Estimates, from a fitted model

Columns: ML-estimated heat conductivity [W/(m K)]; ML-estimated enthalpy of formation [eV/atom]; ML-estimated highest phonon frequency [THz]; ML-estimated Debye θ [K]
Ta2Te3O14 = 8 -1.79 28.2 446
FeSb<sub>0.53</sub>As<sub>0.47</sub> = 3.1 -0.15 8.82 337
CsY(WO4)2 = 2.5 -2.71 27.8 299
Sm<sub>2</sub>Pt<sub>2</sub>O<sub>7</sub> pyrochlore = 5.6 -2.20 20.1 419
Ag0.9Ge0.1 = 63 0.02 4.75 200
scandium(III) selenide = 2.9 -1.91 8.52 297
Tl<sub>3</sub>In<sub>3</sub>Co<sub>4</sub>Ni<sub>2</sub>S<sub>14</sub> = 1.3 -0.55 11.3 231
Ir<sub>0.44</sub>Ti<sub>0.56</sub>O<sub>2</sub> = 9 -2.19 23.5 534
CoB<sub>2</sub>S<sub>4</sub> = 6.5 -0.59 23.7 467
As0.96LiSb0.04Sr = 2.6 -1.12 11.0 315
Cu<sub>3</sub>NbS<sub>3.78</sub>Se<sub>0.22</sub> = 3.4 -0.71 13.0 289
CrAgAs<sub>2</sub>S<sub>5</sub> = 0.9 -0.37 12.8 233
Nb<sub>3</sub>SnBi<sub>9</sub>S<sub>22</sub> = 0.68 -0.55 11.6 210
Gd<sub>2</sub>GeO<sub>5</sub> = 2.8 -3.21 24.6 362
Mg<sub>2</sub>Ge<sub>0.89</sub>Si<sub>0.11</sub> = 4.2 -0.35 8.16 489
Ca<sub>2</sub>Ho<sub>2</sub>SiO<sub>7</sub> = 2.3 -3.65 26.6 486
ZnMg<sub>2</sub>N<sub>2</sub> = 7.2 -0.64 21.1 549
TeF<sub>2</sub> = 1.9 -1.66 14.5 200
LiSrP = 3.5 -1.11 11.6 384
Ba<sub>3</sub>Al<sub>2</sub>Sb<sub>4</sub> [No. 15] = 1.2 -0.92 8.85 193
BaSbPd = 14 -0.99 5.23 196
CsYb<sub>0.52</sub>Lu<sub>0.48</sub>F<sub>4</sub> = 1.7 -3.90 15.0 241
RbHg<sub>2</sub>Cl<sub>5</sub> = 0.40 -1.15 10.3 125
Sr<sub>5</sub>Ge<sub>2</sub>P<sub>6</sub> = 1.8 -0.99 11.2 308
Sm<sub>2</sub>Er<sub>2</sub>Tm<sub>2</sub>Si<sub>6</sub>O<sub>21</sub> = 2.8 -3.55 31.6 478
CrCl = 2.8 -0.89 8.50 234
BaBPbS<sub>3</sub>F = 0.9 -1.63 31.4 205
Co2O3 = 17 -1.27 20.2 619
MgSrSi<sub>0.79</sub>Sn<sub>0.2</sub>Sb<sub>0.01</sub> = 1.7 -0.48 8.69 344
K<sub>3</sub>B<sub>6</sub>O<sub>10</sub>F [No. 160] = 2.1 -2.72 45.8 488
SiPd2S4 = 4.3 -0.56 18.9 222
Eu<sub>2</sub>Ge<sub>3</sub>Co = 2.9 -0.67 8.05 251